ML estimates for possibly hypothetical materials:

Calculations on beryllium bismuth phosphide (Be3Bi2P4) (Pna2_1) with ML-HSE06 yield a predicted E_gap of 0.4 eV.
Calculations on the (01-12) surface of FeAlF6 (R-3) (from the bulk band edges) with ML-HSE06 yield a VBM depth below vacuum of 12.1 eV.
With ML-DD-RSH-CAM with spin-orbit coupling, we obtain for yttrium bismuth oxide (Y3BiO6) (P2_1) a predicted E_gap of 4.2 eV.
Calculations on amorphous Si84K16 oxide with ML-r2SCAN+rVV10 (remark: a learned potential made the glass) yield a mass density of 2.2 g/cc.
Calculations on the (0001) facet of nickel gallium sulfide (NiGa2S4) (P-3m1) with ML-RPBE yield a RPBE adsorption energy of N of 3.0 eV.
With ML-r2SCAN+U, with HSE06's ε∞, we obtain for ZrSnGeO6 (P321) a static dielectric constant of 17.
With an ML model of the study of a defect (r2SCAN, against HSE06's band edges, with one trapped carrier's self-interaction removed), we obtain for Zn-site Na in MgZnSi2As4 (I-4) (remark: further charges may be stable) a defect formation energy at mid-gap under the most favorable growth conditions of 0.9 eV.
With ML-RPBE, we obtain for the (110) surface of PrPaC2 (I41/amd) a RPBE adsorption energy of N of -1.2 eV.